# Surrogate-model predictions for possibly hypothetical materials

Calculations on MgAu(110) (Pm-3m) on a Bi2O2Te(101) (I4/mmm) substrate with ML-r²SCAN+rVV10 (remark: this method failed a lab check) yield a separation work of 1.10 J m⁻².
Calculations on WO3(001) (P4/nmm) on a Ga2AsP(100) (P-4m2) [zincblende (110)] substrate with ML-r²SCAN+rVV10 (remark: this method failed a lab check) yield a separation work of 0.58 J m⁻².
With ML-r²SCAN+rVV10, we obtain for CaF2(111) (Fm-3m) on a SrCu2O2(101) (I41/amd) substrate (remark: this method failed a lab check) a separation work of 0.56 J m⁻².
With ML-r²SCAN+rVV10, we obtain for NbPd3(001) (I4/mmm) on a GaSb(100) (F-43m) substrate (remark: this method failed a lab check) a separation work of 2.95 J m⁻².
Calculations on IrO2(110) (P42/mnm) on a CaO(100) (Fm-3m) substrate with ML-r²SCAN+rVV10 (remark: this method failed a lab check) yield a separation work of 1.07 J m⁻².
Calculations on AgLaOS(001) (P4/nmm) on a MoO3(100) (Pnma) substrate with ML-r²SCAN+rVV10 (remark: this method failed a lab check) yield a separation work of 0.67 J m⁻².
Calculations on ScPt(110) (Pm-3m) on a TiNiSn(110) (F-43m) substrate with ML-r²SCAN+rVV10 (remark: this method failed a lab check) yield a separation work of 3.01 J m⁻².
Calculations on P-3m1 SrMg2Bi2(10-11) on I4/mmm Sr4P2O(001) with ML-r²SCAN+rVV10 (remark: this method failed a lab check) yield a separation work of 0.88 J m⁻².
Calculations on Si(111) (Fd-3m) on a Ba3MgNb2O9(01-11) (P-3m1) substrate with ML-r²SCAN+rVV10 (remark: this method failed a lab check) yield a separation work of 1.69 J m⁻².
Calculations on V6C5(0001) (P3112) on a Mo2B(101) (I4/mcm) substrate, fit 3 with ML-r²SCAN+rVV10 (remark: this method failed a lab check) yield a separation work of 5.52 J m⁻².
Calculations on C(100) (Fd-3m) on a ZrGeTe4(010) (Cmc21) substrate with ML-r²SCAN+rVV10 (remark: this method failed a lab check) yield a separation work of 1.01 J m⁻².
With ML-r²SCAN+rVV10, we obtain for NaMgAs(001) (P4/nmm) on a SiO2(01-11) (P3221) substrate (remark: this method failed a lab check) a separation work of 1.02 J m⁻².
With ML-r²SCAN+rVV10, we obtain for Nb5Se4(110) (I4/m) on a Ta2Se(001) (P4/nmm) substrate (remark: this method failed a lab check) a separation work of 0.64 J m⁻².
Calculations on NiSi2(111) (Fm-3m) on a CaZn2P2(0001) (P-3m1) substrate with ML-r²SCAN+rVV10 (remark: this method failed a lab check) yield a separation work of 1.15 J m⁻².
Calculations on Im-3m Nb(110) on P42/mnm RuO2(100) with ML-r²SCAN+rVV10 (remark: this method failed a lab check) yield a separation work of 5.68 J m⁻².
With ML-r²SCAN+rVV10, we obtain for K2SiF6(110) (Fm-3m) on a Rb2Se(111) (Fm-3m) substrate (remark: this method failed a lab check) a separation work of 0.20 J m⁻².
Calculations on TmTl(111) (Pm-3m) on an AgScSe2(10-10) (P-3m1) substrate with ML-r²SCAN+rVV10 (remark: this method failed a lab check) yield a separation work of 1.86 J m⁻².
With ML-r²SCAN+rVV10, we obtain for La2O2S(0001) (P-3m1) on a Ge(110) (Fd-3m) substrate, fit 4 (remark: this method failed a lab check) a separation work of 0.76 J m⁻².
With ML-r²SCAN+rVV10, we obtain for Fm-3m TiC(100) on P21/m Zn3Mo2O9(001) (remark: this method failed a lab check) a separation work of 1.04 J m⁻².
With ML-r²SCAN+rVV10, we obtain for MgO2H2(0001) (P-3m1) on a Ga2O3(01-12) (R-3c) substrate (remark: this method failed a lab check) a separation work of 0.82 J m⁻².
With ML-r²SCAN+rVV10, we obtain for SrSn(010) (Cmcm) on a Pt2Si(112) (I4/mmm) substrate (remark: this method failed a lab check) a separation work of 1.77 J m⁻².
Calculations on Er(10-10) (P63/mmc) on an YCrO3(110) (Pnma) substrate with ML-r²SCAN+rVV10 (remark: this method failed a lab check) yield a separation work of 3.44 J m⁻².
With ML-r²SCAN+rVV10, we obtain for Mg2Sn(111) (Fm-3m) on a Ga2O3(0001) (R-3c) substrate (remark: this method failed a lab check) a separation work of 1.94 J m⁻².
Calculations on IrP3(100) (Im-3) on an InP(100) (F-43m) substrate with ML-r²SCAN+rVV10 (remark: this method failed a lab check) yield a separation work of 2.01 J m⁻².
Calculations on I4/mmm Ba2ZrO4(001) on P42/nmc ZrO2(001) with ML-r²SCAN+rVV10 (remark: this method failed a lab check) yield a separation work of 0.86 J m⁻².
With ML-r²SCAN+rVV10, we obtain for P2O5(100) (Pnma) on a Pd(100) (Fm-3m) substrate (remark: this method failed a lab check) a separation work of 0.47 J m⁻².
Calculations on Er2O2Se(01-11) (P-3m1) on a BiNbO4(010) (Pnna) substrate with ML-r²SCAN+rVV10 (remark: this method failed a lab check) yield a separation work of 0.58 J m⁻².
With ML-r²SCAN+rVV10, we obtain for NaBr(110) (Fm-3m) on a GaAs(111)B (F-43m) substrate (remark: this method failed a lab check) a separation work of 0.44 J m⁻².
With ML-r²SCAN+rVV10, we obtain for CaGeN2(001) (I-42d) on an AgAlTe2(110) (I-42d) substrate (remark: this method failed a lab check) a separation work of 1.33 J m⁻².
Calculations on Pm-3m LuPd(110) on P6/mmm TiB2(0001) with ML-r²SCAN+rVV10 (remark: this method failed a lab check) yield a separation work of 4.24 J m⁻².
Calculations on P21/m NbSe3(001) on Fd-3m ZnAl2S4(110) with ML-r²SCAN+rVV10 (remark: this method failed a lab check) yield a separation work of 0.34 J m⁻².
With ML-r²SCAN+rVV10, we obtain for AuSn4(010) (Ccce) on a Zr5Al3C(10-10) (P63/mcm) substrate (remark: this method failed a lab check) a separation work of 2.19 J m⁻².